Estimates, from a fitted model

Columns: ML-estimated polycrystalline bulk modulus [GPa]; ML-estimated enthalpy of formation [eV/atom]; ML-estimated melting point [K]; ML-estimated volume per atom [Å³/atom]
Mg6MnSi3O13 141 -3.1 1840 10.6
LuFe0.8556Ir0.0744Ge0.98 119 -0.64 1739 17.5
BiSF 47.4 -1.3 936 20
Ba2MoO4 [I4/mmm] 123 -2.7 1805 15.4
Ni3.04Al0.792Si0.088Ta0.08 188 -0.41 1549 11.4
Tb3Fe8Ge6Mo3C 158 -0.40 1580 14.8
BaSm4S7 70 -2.4 1931 24
TiGaPt2 195 -0.76 1682 15.2